Surrogate-model predictions

P-4m2 HgCdTe2(001) [zincblende (100)] on Pm-3m Ca3SnO(110) was studied in surrogate r²SCAN+rVV10, where its work of separation equals 1.19 J/m².

Within surrogate r²SCAN+rVV10, Pnnm CrB4(100) on Fm-3m NaCl(100) (remark: this method failed a lab check: work of separation) is found to have a work of separation of 1.38 J/m².